Estimates, from a fitted model

ML-estimated melting point [kelvin]
Cs3Zn3GaGe3P8 | 1188
Al3FeSe3Cl24 | 365
K2CaMn2Cl8 | 807
Gd6Ru2P | 1339
Ni2SB | 1216
CuAs15 (space group P-1) | 704
ZrFe | 1805
Cs3ErCl6 | 1117
ordered Mg0.5Zn0.5InSiN3 | 1857
Mo0.79Rh0.21 | 2065
TcAgTe4 | 1039
AsBr3O | 334
TcI3 | 685
CoB2O4 | 1655
AgPrTe2 | 1401
Tb2OBr4 | 1087
VZn | 1527
PdF | 1015
K3EuBr6 | 905
AlSe | 1375
MoSn2 | 1492
Mn2BaGe | 1312
Ba5Sb3 | 1598
TiSn2 (space group No. 191) | 1334
Li13W2CSeN9 | 1205
Na2Sn(AsSe3)2 | 700
K4AuC7N7 | 531
Ho26Co8Ga9 | 1163
Cu0.98Zn0.02Cr2S4 | 1483
Dy4As2SO12 | 1559
Hg3O2I2 | 735
Re7Sc3 | 2681